| Crystal | Space group | Theory | Resistivity at 300 K [μΩ cm] |
|---|---|---|---|
| Y₂Mg₄C₃Se | R3̄m, rhombohedral | ML-PBEsol | 50 |